Surrogate-model predictions

We ran ML-HSE06 on a single Cd atom replacing Ge as a nearest neighbour of one Cu atom in an interstitial position in argutite (GeO2) (remark: shallow levels aren't counted) and found that its ε(+2/+1) referenced to the valence band edge is 0.05 eV.

We ran estimated HSE06 on Bi on the Ge site paired with a Li_i interstitial in diamond-cubic Ge [Fd-3m] (remark: shallow levels aren't counted) and found that its +2/0 level relative to the VBM is 0.58 eV.

We ran ML-HSE06 on a single Zr interstitial in the first coordination shell of one Ge atom in place of a host Zr atom in monoclinic ZrO2 and found that its binding energy (positive if they attract) (Ge_Zr(0) + Zr_i(+4) → Ge_Zr–Zr_i(+4)) is 0.95 eV.

We ran estimated HSE06 on one Cu atom in an interstitial position next to the Ta-on-Hf substitution in monoclinic HfO2 and found that its binding energy for Ta_Hf(0) + Cu_i(0) → Ta_Hf–Cu_i(0) is 0.66 eV.

We ran ML-predicted HSE06 on Sr on the Al sublattice adjacent to a vacancy on the O sublattice in theta-Al2O3 [C2/m] and found that its energy released by the reaction Sr_Al(-1) + v_O(+2) → Sr_Al–v_O(+1) is 2.89 eV.

We ran surrogate HSE06 hybrid DFT on substitutional As neighboring a vanadium interstitial in Si-I and found that its binding energy (positive if they attract) (As_Si(+1) + vanadium_i(0) + e⁻ → As_Si–vanadium_i(0)) is 0.49 eV.

When B on N's site next to interstitial Li in bulk hexagonal BN is calculated with surrogate HSE06 (remark: shallow levels aren't counted), the 0/-1 level relative to the VBM is 3.08 eV.

We ran ML-r2SCAN on the -4 state of Re(Ga) diffusing via V(Ga) in β-Ga2O3 and found that its migration barrier is 2.35 eV.

We ran ML-predicted HSE06 on interstitial zirconium diffusion in SiC [F-43m] (3C, charge 0) and found that its migration barrier is 1.77 eV.

We ran ML-predicted HSE06 on the nearest-neighbour configuration of a vacancy left by a missing Zr atom and a single Y atom replacing Zr in HfZrO4 [Pc] (an ordered alloy) (remark: shallow levels aren't counted) and found that its -3/-5 level, VBM-referenced is 2.18 eV.

We ran surrogate HSE06 on the first-neighbour pair formed by the Ge-on-Ga substitution and the Ba-on-Ga substitution in wurtzite GaN [P63mc] and found that its binding energy of the complex formed via Ba_Ga(+1) + Ge_Ga(+1) → Ba_Ga–Ge_Ga(+2) is -0.07 eV.

When the Hf_Al-Be_i complex in wurtzite AlN [P63mc] is calculated with estimated HSE06 (remark: shallow levels aren't counted), the thermodynamic +1/0 level above the valence band is 4.64 eV.

We ran estimated HSE06 on Ta at a La site beside C on the O site in rhombohedral LaAlO3 (remark: shallow levels aren't counted) and found that its energy of the 0/-1 transition above the valence band top is 4.57 eV.

We ran estimated HSE06 on Re at a Mo site paired with a C atom at an interstitial site in molybdenite (MoS2) [P63/mmc] (remark: shallow levels aren't counted) and found that its position of the +1/0 level above the VBM is 0.68 eV.

When the Cd_Ga-Cu_Ga complex in zinc-blende GaP is calculated with surrogate HSE06 (remark: shallow levels aren't counted), the -2/-3 level relative to the VBM is 1.24 eV.

When Na on Cu's site next to Si on O's site in Cu2O [Pn-3m] is calculated with surrogate HSE06 (remark: shallow levels aren't counted), the position of the +1/0 level above the VBM is 0.39 eV.